Crystal & Theory & Remark & W_sep [J m-2] \\
\hline
bilayer of TaReSe4 & ML-r2SCAN+rVV10 & this method failed a lab check & 0.350 \\
bilayer of TaFeTe3 & ML-r2SCAN+rVV10 & this method failed a lab check & 0.334 \\
bilayer of SnBr4O12 & ML-r2SCAN+rVV10 & this method failed a lab check & 0.456 \\
bilayer of ZrTeS4 & ML-r2SCAN+rVV10 & this method failed a lab check & 0.254 \\
bilayer AsAlS4 & ML-r2SCAN+rVV10 & this method failed a lab check & 0.216 \\
bilayer of MnCl2 & ML-r2SCAN+rVV10 & this method failed a lab check & 0.188 \\
bilayer of SPSe & ML-r2SCAN+rVV10 & this method failed a lab check & 0.243 \\
bilayer of SiTaSe & ML-r2SCAN+rVV10 & this method failed a lab check & 0.390 \\
bilayer of TaGaTe4 & ML-r2SCAN+rVV10 & this method failed a lab check & 0.323 \\
bilayer of CuBr(SH) & ML-r2SCAN+rVV10 & this method failed a lab check & 0.276 \\
bilayer of Ti2TlS3 & ML-r2SCAN+rVV10 & this method failed a lab check & 0.393 \\
bilayer of KHg5Cl11 & ML-r2SCAN+rVV10 & this method failed a lab check & 0.371 \\
bilayer of YSe3 & ML-r2SCAN+rVV10 & this method failed a lab check & 0.372 \\
bilayer NbOOs & ML-r2SCAN+rVV10 & this method failed a lab check & 0.436 \\
bilayer of FeSiTe3 & ML-r2SCAN+rVV10 & this method failed a lab check & 0.293 \\
bilayer of Zn3In2S6 & ML-r2SCAN+rVV10 & this method failed a lab check & 0.501 \\
bilayer of Nb3SBr7 & ML-r2SCAN+rVV10 & this method failed a lab check & 0.248 \\
bilayer of TaCu2Te3 & ML-r2SCAN+rVV10 & this method failed a lab check & 0.346 \\
bilayer of TaReTe4 & ML-r2SCAN+rVV10 & this method failed a lab check & 0.347 \\
bilayer of HfTiTe4 & ML-r2SCAN+rVV10 & this method failed a lab check & 0.338 \\
bilayer of CoSe & ML-r2SCAN+rVV10 & this method failed a lab check & 0.380 \\
bilayer of ZrPdS & ML-r2SCAN+rVV10 & this method failed a lab check & 0.440 \\
bilayer VCoTe3 & ML-r2SCAN+rVV10 & this method failed a lab check & 0.359 \\
bilayer CdBr2 & ML-r2SCAN+rVV10 & this method failed a lab check & 0.185 \\
bilayer of PtCdTeO6 & ML-r2SCAN+rVV10 & this method failed a lab check & 0.462 \\
bilayer of CoSe2 & ML-r2SCAN+rVV10 & this method failed a lab check & 0.692 \\
bilayer ZrTeS & ML-r2SCAN+rVV10 & this method failed a lab check & 0.283 \\
bilayer TiPSe4 & ML-r2SCAN+rVV10 & this method failed a lab check & 0.267 \\
bilayer W3IrSe8 & ML-r2SCAN+rVV10 & this method failed a lab check & 0.363 \\